Estimates, from a fitted model

Columns: ML-estimated fundamental band gap [eV]; ML-estimated highest zone-center phonon frequency [cm⁻¹]; ML-estimated Debye temperature [K]
Sb₂FeS₃.₄₆Se₀.₅₄ [Fd3̄m] 0.78 340 241
Sn0.28In0.72Sb2Te4 0.43 160 165
CaLaTaZnO₆ 4.24 780 414
Zn₀.₂₆Cd₀.₇₄Te 1.64 170 174
GeIr₂O₆ 1.19 790 473
K₄Zn₃Ga₂P₄S₁₈ 3.35 590 258
Na2Mg2Te3 2.75 260 189
Ba₂Sb₂Se₅ 1.34 210 185
Zn(BrO₃)₂ [P2₁] 4.88 880 245
AgCdTlSe₃ [F4̄3m] 0.97 210 151
Al₀.₉₂In₀.₀₈N 5.14 790 844
Al0.98In0.02P 2.49 450 518
CsH₂C₃S 2.88 3100 175
Zn3N1.4As0.6 0.98 520 358
CaSb₁.₉₆B₀.₀₄O₄ 3.23 760 260
Cs₁.₉₈K₀.₀₂AgBiBr₆ 2.14 180 137
Cs₂CeCl₄ 2.68 220 145
Ca₂MnSi₂Te₆O 1.60 590 182
CuGeS₂ 1.86 390 330
Rb₂Yb₂Ti₃O₁₀ 3.49 790 428
ZnHg₀.₇₅Cd₂.₂₅S₂Cl₄ 2.87 380 185
MgH₄S₂O₈ 7.87 2900 465
Ca₁₃B₆H₈N₁₂ 3.83 2700 459
Ag₃AsO₂.₄S₁.₆ 1.84 700 189